Au$_3$CuGa$_4$Y$_2$ (space group P$\bar{4}$m2, no. 115) was studied in ML-DFT-r2SCAN, where its ΔH$_f$ (incl. SOC) equals -0.65 eV per atom. PPrPt (space group I4$_1$md, no. 109) was studied in ML-DFT-r2SCAN, where its ΔH$_f$ (incl. SOC) equals -1.47 eV per atom. Within ML-DFT-r2SCAN, NiRu3Al4 (space group Pmmm) is found to have a ΔH$_f$ (incl. SOC) of -0.75 eV per atom. Th3ZnGa3 (space group C2/m) was studied in ML-DFT-r2SCAN, where its ΔH$_f$ (incl. SOC) equals -0.59 eV per atom.